ML-HSE06 + SOC predicts that Ge0.9375Sn0.0625/Si0.875Ge0.09375Sn0.03125 on GaP(001) (remark: this method failed a lab check) has a valence-band offset (Ge<sub>0.9375</sub>Sn<sub>0.0625</sub> minus Si<sub>0.875</sub>Ge<sub>0.09375</sub>Sn<sub>0.03125</sub>) of 0.97 eV.
ML-r²SCAN+rVV10 with HSE06 band edges gives the tetragonal SrWO<sub>4</sub>(001)/orthorhombic CaH<sub>2</sub>(001) heterojunction, coincidence cell 2 a valence-band offset (SrWO<sub>4</sub> minus CaH<sub>2</sub>) of -2.61 eV.
ML-DFT-PBEsol gives PtIr (C2/m) a room-temperature resistivity of 11.0 uOhm cm.
ML-r²SCAN+rVV10 with HSE06 band edges predicts that the Re(10-10)/single-layer ZrSe<sub>2</sub> junction (remark: this method failed a lab check) has an n-type SBH of 0.43 eV.
ML-DFT-r2SCAN gives Cr<sub>2</sub>CN (C2/m) a heat of formation of -0.27 eV/atom.
ML-DFT-r2SCAN gives Ga<sub>5</sub>Al<sub>2</sub>Mn<sub>6</sub>La<sub>6</sub>Si<sub>5</sub> (P3m1) a heat of formation of -0.56 eV/atom.
ML-RPBE gives the ZnLiSi(10-11) surface (P-6m2) an E<sub>ad</sub> of H using RPBE of -0.11 eV.
ML-DFT-r2SCAN gives Ni<sub>6</sub>Al<sub>13</sub>Y<sub>4</sub> (C2/m) a room-temperature resistivity of 25.9 uOhm cm.
ML-r²SCAN+rVV10 predicts that amorphous Nb96C4 at 2.349 g/cm³ (remark: a learned potential made the glass) has a Young's modulus of 120 GPa.
ML-r²SCAN+rVV10 predicts that the V<sub>3</sub>Te(110) surface (I-4) has a surface formation energy of 1.32 J/m2.
ML-DFT-r2SCAN predicts that LaAu6 (C2/c) has a plasma frequency ω<sub>p</sub> of 3.97 eV.
ML-r²SCAN with HSE06 band edges gives In on Ti's site in TiO2 (Pbcn) (in the growth that favours it most) (remark: further charges may be stable) a formation energy (E<sub>F</sub> = E<sub>g</sub>/2) of 0.90 eV.